Predictions of a model fitted to DFT for real and hypothetical materials:

tetragonal SrPd2GeP (No. 107) by ML-r2SCAN → SOC-corrected cohesive energy 4.28 eV/atom
monoclinic RhP2 (No. 14) by ML-r2SCAN → SOC-corrected cohesive energy 4.83 eV/atom
trigonal Sc3SI7 (No. 156) by ML-r²SCAN+rVV10 → SOC-corrected cohesive energy 3.68 eV/atom
cubic VWMn2 (No. 225) by ML-r2SCAN → SOC-corrected cohesive energy 4.62 eV/atom
Si2Ge2Mo (I4/m) by ML-r2SCAN → SOC-corrected cohesive energy 4.47 eV/atom
orthorhombic Sr3CuNiAu (No. 63) by ML-r2SCAN → SOC-corrected cohesive energy 3.15 eV/atom
Sc9MgV2 (P4/mmm) by ML-r2SCAN → SOC-corrected cohesive energy 3.84 eV/atom
tetragonal ordered Ga0.75Al0.25Sb (No. 121) by ML-r²SCAN+rVV10 → SOC-corrected cohesive energy 3.15 eV/atom
Sr3Ti4Ag5Pd6Au2 (C2/m) by ML-r2SCAN → SOC-corrected cohesive energy 3.97 eV/atom
orthorhombic La4SiSbC (No. 63) by ML-r²SCAN+rVV10 → SOC-corrected cohesive energy 5.27 eV/atom
monoclinic SnMoSe5 (No. 5) by ML-r²SCAN+rVV10 → SOC-corrected cohesive energy 3.55 eV/atom
hexagonal ordered W0.25Mo0.75O2 (No. 187) by ML-r²SCAN+rVV10 → SOC-corrected cohesive energy 6.14 eV/atom
tetragonal Ba2Ni3AuSn4 (No. 115) by ML-r2SCAN → SOC-corrected cohesive energy 3.78 eV/atom
XeTe4O4F20 (P-1) by ML-r²SCAN+rVV10 → SOC-corrected cohesive energy 3.07 eV/atom
orthorhombic Ta2Nb2Pd6W9 (No. 47) by ML-r2SCAN → SOC-corrected cohesive energy 6.49 eV/atom
tetragonal La2Ni4ZnSn3 (No. 115) by ML-r2SCAN → SOC-corrected cohesive energy 4.17 eV/atom